Approximate values from a learned model for possibly hypothetical materials.

Crystal, Symmetry, Functional, Magnetic energy difference ΔE = E_other − E_FM (lowest-energy other order) [meV per magnetic atom]
IrYBa2O6, "Fm-3m, cubic", ML-r²SCAN, 13